Estimated by a model fitted to DFT

I4/mmm Gd2BiO2(101) on Fd-3m LiGa(111) / ML-estimated r2SCAN+rVV10 / W$_{sep}$: 1.14 J/m^2
cubic SrO (100)/tetragonal Ba$_{2}$OTe (001) / ML-estimated r2SCAN+rVV10 / W$_{sep}$: 0.38 J/m^2
tetragonal NbAs (001)/rhombohedral ZnSnF$_{6}$ (11$\bar{2}$0) / ML-estimated r2SCAN+rVV10 (remark: this method failed a lab check: work of separation) / W$_{sep}$: 1.94 J/m^2
tetragonal Ti$_{4}$O$_{5}$ (001)/tetragonal SnO$_{2}$ (110) / ML-estimated r2SCAN+rVV10 (remark: this method failed a lab check: work of separation) / W$_{sep}$: 2.35 J/m^2
Fm-3m Ir(110) on I4/mmm TiGa3(112) / ML-estimated r2SCAN+rVV10 / W$_{sep}$: 4.61 J/m^2
hexagonal Zr$_{5}$Al$_{3}$C (10$\bar{1}$0)/cubic Ac (100) / ML-estimated r2SCAN+rVV10 / W$_{sep}$: 2.12 J/m^2
Pm-3m Ti3InN(111) on Pm-3m HoMg(110) / ML-estimated r2SCAN+rVV10 / W$_{sep}$: 2.72 J/m^2
Cmcm HfTe5(010) on Cmcm ZrGe2(010) / ML-estimated r2SCAN+rVV10 / W$_{sep}$: 1.05 J/m^2
orthorhombic K$_{2}$S$_{3}$ (100)/rhombohedral MgB$_{9}$N (10$\bar{1}$1) / ML-estimated r2SCAN+rVV10 / W$_{sep}$: 1.16 J/m^2
orthorhombic ScGe$_{2}$ (010)/hexagonal Co (0001) / ML-estimated r2SCAN+rVV10 / W$_{sep}$: 3.6 J/m^2
trigonal Sb$_{2}$Te (0001)/cubic PbSe (111) / ML-estimated r2SCAN+rVV10 (remark: this method failed a lab check: work of separation) / W$_{sep}$: 0.38 J/m^2
tetragonal CoGa$_{3}$ (100)/hexagonal CuS (0001) / ML-estimated r2SCAN+rVV10 / W$_{sep}$: 1.47 J/m^2